Estimates, from a fitted model

Sample: tetragonal LiN₂Au (#123). Known ML-estimated highest phonon frequency ω_max: 1400 cm⁻¹.
Datasheet — Na₀.₉₅K₀.₀₅NO₂
ML-estimated hardness ........ 1.29 GPa
The ML-estimated linear thermal expansion coefficient of VZn5N5 equals 6.1 10⁻⁶ K⁻¹.
Parameter used for La₂SnC — ML-estimated Debye temperature: 299 K
Update: Li₂AsP₂ ML-estimated average volume per atom is 17.37 Å³.
The room-temperature ML-estimated energy gap in Zn₀.₈Ca₀.₂O is 3.41 eV.
The ML-estimated characteristic Debye temperature shown by cubic LiCuF₃ (#221) is 430 K.
The ML-estimated c lattice parameter of trigonal FePb₂(CO)₆ (#147) is 5.33 Å at ambient temperature.
GaBiF₆ has an ML-estimated band gap of 6.0 eV.
monoclinic Sc₀.₄In₀.₆V₃O₉ (space group #15) is associated with an ML-estimated fundamental gap of 2.44 eV.
Properties of Sb1.6H1.4S2
ML-estimated band gap E_g: 1.50 electron volts
The ML-estimated band gap exhibited by NaSnIrS4 is 1.5 eV.
The ML-estimated volume resistivity of Ti2BSi is of order 15.4 μΩ cm.
In₀.₇Sn₀.₃Te — ML-estimated dielectric constant: 24
By comparison, the ML-estimated formation enthalpy of CaZnSbF is -1.83 eV/atom.
The ML-estimated H_V of KSbMo2O9 is 4.33 GPa.